A fitted model's guesses for possibly hypothetical materials (not first-principles results).

Task: estimate the ML-r²SCAN+rVV10 result for amorphous silicon boron oxide (Si0.93B0.07O1.965) (remark: a learned potential made the glass).
Answer: mass density ρ_m 2.17 g/cc

Task: estimate the ML-r²SCAN+rVV10 result for amorphous TiO2–La2O3–HfO2 (82.8 mol% TiO2, 7.5 mol% La2O3, 9.7 mol% HfO2) (remark: a learned potential made the glass).
Answer: mass density ρ_m 4.91 g/cc

Q: What does ML-r²SCAN+rVV10 give for amorphous zirconium calcium oxide (Ca/(Zr+Ca) = 0.39) (remark: a learned potential made the glass)?
A: The mass density ρ_m is 4.53 g/cc.

Task: estimate the ML-r²SCAN+rVV10 result for amorphous AlLaBaON (26.4 at.% Al, 10.1 at.% La, 5.4 at.% Ba, 54 at.% O and 4.1 at.% N) (remark: a learned potential made the glass).
Answer: mass density ρ_m 4.39 g/cc

Task: estimate the ML-r²SCAN result for Fe-B-Cu glass (23 at.% B and 4 at.% Cu, balance Fe) (remark: a learned potential made the glass).
Answer: mass density ρ_m 7.34 g/cc

Q: What does ML-r²SCAN give for amorphous Sc75Cu25 (remark: a learned potential made the glass)?
A: The mass density ρ_m is 3.98 g/cc.

Task: estimate the ML-r²SCAN+rVV10 result for amorphous SiMgON (27.9 at.% Si, 12.6 at.% Mg, 41.7 at.% O and 17.9 at.% N) (remark: a learned potential made the glass).
Answer: mass density ρ_m 2.77 g/cc

Q: What does ML-r²SCAN give for amorphous Fe-P-Si (31 at.% P and 11 at.% Si, balance Fe) (remark: a learned potential made the glass)?
A: The mass density ρ_m is 6.30 g/cc.

Task: estimate the ML-r²SCAN result for Cu-P-Co glass (5 at.% P and 4 at.% Co, balance Cu) (remark: a learned potential made the glass).
Answer: mass density ρ_m 8.63 g/cc

Q: What does ML-r²SCAN+rVV10 give for amorphous HfO2–Ta2O5–La2O3 (90.1 mol% HfO2, 6 mol% Ta2O5, 3.8 mol% La2O3) (remark: a learned potential made the glass)?
A: The mass density ρ_m is 9.11 g/cc.

Task: estimate the ML-r²SCAN+rVV10 result for amorphous Ga55In24W21 oxide (remark: a learned potential made the glass).
Answer: mass density ρ_m 5.91 g/cc

Q: What does ML-r²SCAN+rVV10 give for amorphous Ga18Nb24Se58 (remark: a learned potential made the glass)?
A: The mass density ρ_m is 5.11 g/cc.

Q: What does ML-r²SCAN+rVV10 give for amorphous Te-Se-Bi (13 at.% Se and 5 at.% Bi, balance Te) (remark: a learned potential made the glass)?
A: The mass density ρ_m is 5.70 g/cc.

Task: estimate the ML-r²SCAN+rVV10 result for amorphous aluminum strontium oxide (Sr/(Al+Sr) = 0.42) (remark: a learned potential made the glass).
Answer: mass density ρ_m 3.66 g/cc

Q: What does ML-r²SCAN+rVV10 give for amorphous Sn68Si21Fe11 oxide (remark: a learned potential made the glass)?
A: The mass density ρ_m is 5.52 g/cc.

Q: What does ML-r²SCAN+rVV10 give for amorphous TiBaSiON (15.1 at.% Ti, 14.7 at.% Ba, 10 at.% Si, 50.5 at.% O and 9.6 at.% N) (remark: a learned potential made the glass)?
A: The mass density ρ_m is 4.30 g/cc.